# Predictions of a model fitted to DFT for known or invented materials (not calculations)

When Ba3Bi2MoO9 (P-3m1) is calculated with ML-DFT-r2SCAN, the electronic contribution to the dielectric constant is 6.71.
When Ba6TeS5 (C2/m) is calculated with ML-DFT-HSE06, the electronic contribution to the dielectric constant is 4.50.
When SrCu4Sn (F-43m) is calculated with ML-DFT-r2SCAN, the electronic contribution to the dielectric constant is 23.5.
When H5C6Br3O4 (P21/c) is calculated with ML-DFT-r2SCAN, the clamped-ion permittivity ε_∞ computed with the r2SCAN functional is 2.99.
When natisite-type Na2TiGeO5 is calculated with ML-HSE06, on the structure from r²SCAN, the electronic contribution to the dielectric constant is 3.00.
We ran ML-DFT-HSE06 on ZrSn(VO4)2 (C2/m) and found that its electronic contribution to the dielectric constant is 4.39.
When SrAu2GeSe4 (I222) is calculated with ML-DFT-r2SCAN, the clamped-ion permittivity ε_∞ computed with the r2SCAN functional is 7.41.
We ran ML-DFT-HSE06 on ZnHfF6 (R-3) and found that its electronic contribution to the dielectric constant is 2.11.
When MgGeTeO6 (P-31c) is calculated with ML-DFT-HSE06, the electronic contribution to the dielectric constant is 3.37.
When K2Si4O9 (P-1) is calculated with ML-DFT-r2SCAN, the electronic contribution to the dielectric constant is 2.33.
We ran ML-DFT-r2SCAN on Ba2HfSnO6 (P4/mmm) and found that its electronic contribution to the dielectric constant is 4.28.
We ran ML-DFT-HSE06 on Mg2P2Se6 (R-3) and found that its electronic contribution to the dielectric constant is 5.81.
When olivine NaYGeO4 is calculated with ML-DFT-r2SCAN, the electronic contribution to the dielectric constant is 3.04.
When Li3Mn7P3O21 (P-1) is calculated with ML-DFT-HSE06, the electronic contribution to the dielectric constant is 4.17.
We ran ML-DFT-r2SCAN on Ca2Si5N8 (Cc) and found that its clamped-ion permittivity ε_∞ computed with the r2SCAN functional is 4.13.
We ran ML-DFT-HSE06 on Ba3ZrO5 (I4/mcm) and found that its electronic contribution to the dielectric constant is 3.64.
We ran ML-DFT-HSE06 on Ca3BeMoCN6 (Pbca) and found that its electronic contribution to the dielectric constant is 4.65.
We ran ML-DFT-HSE06 on CuMg(OF)3Cl (P21/m) and found that its electronic contribution to the dielectric constant is 2.50.
When CrV(PO4)N (C2) is calculated with ML-r²SCAN and HSE06, the electronic contribution to the dielectric constant is 4.20.
We ran ML-r²SCAN+U and HSE06 on GaPtMoO6 (Pc) and found that its electronic contribution to the dielectric constant is 7.35.
We ran ML-r²SCAN and r²SCAN+rVV10 on orthorhombic CsAgCl2 and found that its electronic contribution to the dielectric constant is 3.13.
We ran ML-DFT-r2SCAN on CdMg2Se3 (Cc) and found that its clamped-ion permittivity ε_∞ computed with the r2SCAN functional is 4.84.
We ran ML-DFT-r2SCAN on ZnHg2S3 (P-3) and found that its clamped-ion permittivity ε_∞ computed with the r2SCAN functional is 7.98.
When C15H16N2OS (P21) is calculated with ML-r²SCAN and r²SCAN+rVV10, the electronic contribution to the dielectric constant is 2.98.